Calculated results with some random noise added

We ran approximate HSE06 on C replacing an O atom paired with a Hf atom occupying a Zr site in monoclinic ZrO2 (P21/c) (remark: C_O–Hf_Zr(+6) may not be converged) and found that its charge transition level (+6/+4) below the conduction band minimum is 2.62 eV. We ran approximate r2SCAN on Ta_Ag + V_Ag complex in fcc Ag (remark: The lowest form has the vacancy as far from the guest as the definition allows, so they may repel, and be kept together only by the definition) and found that its migration barrier (in all three dimensions) is 1.13 eV. We ran approximate HSE06 on the Be_Ga-P_N complex in wurtzite GaN (remark: Be_Ga–P_N can rearrange into a lower defect) and found that its stabilization energy of the pair in Be_Ga(0) + P_N(0) → Be_Ga–P_N(0) is 1.08 eV. When interstitial Ar atoms, q = 0 in monoclinic HfO2 is calculated with approximate r2SCAN, the rate-limiting migration barrier (within the (1 0 0) plane) is 2.67 eV.